# Neural-network predictions for materials that may not exist

## monoclinic Sc3Si4Bi3 [C2/m, #12]
ML-r2SCAN+rVV10 results
formation energy: -0.41 eV per atom

## hexagonal W4ScN5 [P63/mmc, #194]
ML-r²SCAN results
formation energy: -0.71 eV per atom

## orthorhombic Ti4B [Pmc21, #26]
ML-r²SCAN results
formation energy: -0.27 eV per atom

## monoclinic OsS3 [P21/c, #14]
ML-r2SCAN+rVV10 results
formation energy: -0.28 eV per atom

## Sr2GeO4 [I4/mmm]
ML-r²SCAN results
formation energy: -2.69 eV per atom

## Mg5Si2N6 [C222]
ML-HSE06 results
formation energy: -0.97 eV per atom

## CaMg2(SO4)3 [Pcca]
ML-r²SCAN results
formation energy: -2.20 eV per atom

## monoclinic lanthanum cobaltite [C2/c, #15]
ML-r2SCAN+U results
formation energy: -2.55 eV per atom